# Learned estimates of DFT results for possibly hypothetical materials (not calculations)

Compound & Symmetry & Method & Remark & Result \\
\hline
B12 Br1 H12 Tl3 & R-3m, #166 & ML-DFT-r2SCAN & - & effective mass (holes) 1.65 m₀ \\
P3121 Se(10-10) on P4/nmm WO3(001) & - & ML-r2SCAN+rVV10 & this method failed a lab check & ideal work of separation 0.22 J m-2 \\